A fitted model's guesses for real and hypothetical materials (not calculations):

* Rb2ZnTaO6 (Fm-3m, no. 225): ML-r²SCAN estimated energy gap 0.00 eV
* Be2TiO4 (P21/c, no. 14): ML-HSE06 (remark: without LO-TO splitting) highest-frequency Γ mode without LO–TO splitting 987 cm^-1